Surrogate-model predictions

## I-4 ZnAl2Se4(100) on I-4 Cu2ZnSnSe4(100)
estimated r2SCAN+rVV10 results
work of separation: 1.62 J/m²

## fcc Au(111)/NaCl-type ThGe(100)
estimated r2SCAN+rVV10 results
work of separation: 2.28 J/m²